compound & space group & case & theory & remark & result \\
\hline
Nb2V3P2 & C2/m & neutral P vacancy, P-rich & ML-DFT-r2SCAN & - & formation energy of the unrelaxed defect 4.28 eV \\
Ra2SrCd4Sb4P2 & R-3m & - & ML-r2SCAN+rVV10 & - & vibrational contribution to the free energy at 1000 K -514 meV per atom \\
SrLi$_2$SiSe$_4$ & I222 & - & ML-r2SCAN+rVV10 and r2SCAN & - & unsigned hydrostatic piezo coefficient d$_h$ 0.06 pC/N \\
monoclinic HgMg$_3$GeAs$_3$P & P2/m, No. 10 & - & ML-DFT-r2SCAN & - & centroid of the phonon DOS 181 cm⁻¹ \\
Y$_2$Pd$_4$AlSn$_3$ & P1 & - & ML-DFT-r2SCAN & - & ε$_2$^inter(0.5 eV) 65 \\
In$_4$As$_3$P & Pmm2 & Si$_{\mathrm{As}}$ defect & ML-DFT-HSE06 & further charges may be stable & trap depth E$_c$ − E$_t$ (0/-) 0.60 eV \\
LaSb$_2$PdCo$_2$Sn$_3$ & Amm2 & - & ML-DFT-r2SCAN & - & cohesive energy with SOC 3.85 eV/atom \\
ZrTe$_2$S$_6$ & P6$_3$/mmc & - & ML-r2SCAN+rVV10 and r2SCAN & - & binding energy E$_{pol}$ of a hole polaron 37 meV \\
Y$_2$Ni$_4$RhGa$_3$ & P$\bar{4}$m2 & - & ML-DFT-r2SCAN & - & spin polarization of the density of states at the Fermi level -6 % \\
amorphous Sb16Ge10As61Se13 & - & - & ML-r2SCAN+rVV10 & a learned potential made the glass & average coordination number 3.0 \\
H$_{19}$C$_{12}$N$_4$O$_4$ & P$\bar{1}$ & - & ML-r2SCAN+rVV10 shifted to the HSE06 gap & - & refractive index n in the crystallographic c direction at λ = 589 nm 1.73 \\
B$_{18}$H$_{15}$IO$_2$Cr & P2$_1$ & - & ML-r2SCAN+rVV10 & - & predicted smallest direct band-gap energy E$_g$,dir 1.44 eV \\
K$_{12}$Sn$_5$Pb$_5$I$_{12}$Cl$_{20}$ & C2/m & - & ML-r2SCAN+rVV10 & - & centroid of the phonon DOS 97 cm⁻¹ \\
Ba3As6O6N8 & P-3 & (11-20) surface & ML-DFT-r2SCAN & - & average surface stress (f$_{xx}$ + f$_{yy}$)/2 (positive in tension) 0.31 N/m \\
Rh$_2$CuSn & Fm$\bar{3}$m & - & ML-DFT-r2SCAN & - & predicted energy gap including spin-orbit interaction 0.00 eV \\
B$_{69}$Si$_7$Ti$_{24}$ glass & - & - & ML-DFT-r2SCAN & a learned potential made the glass & average bond length 2.243 Å \\